Mg₃HfPd₂La₃ in No. 189; ML-r²SCAN; Drude plasma energy (maximum over directions) 3.30 eV
Ba₁₈Ag₂P₂Pd₃Rh in No. 71; ML-r²SCAN; Drude plasma energy (maximum over directions) 1.45 eV
Al₄Zn₃Si₄ in No. 71; ML-r²SCAN; Drude plasma energy (maximum over directions) 7.09 eV
Mo₅WV₆ in No. 71; ML-r²SCAN; Drude plasma energy (maximum over directions) 7.61 eV
Ni₁₄In₁₀Dy₂S in No. 187; ML-r²SCAN; Drude plasma energy (maximum over directions) 3.64 eV
Ni₃V₁₂Sc₃Y₄ in No. 65; ML-r²SCAN; Drude plasma energy (maximum over directions) 2.41 eV
Ga₃Pd₂ in No. 164; ML-r²SCAN; Drude plasma energy (maximum over directions) 6.15 eV
OsPt₇Pd₄ in No. 164; ML-r²SCAN; Drude plasma energy (maximum over directions) 6.62 eV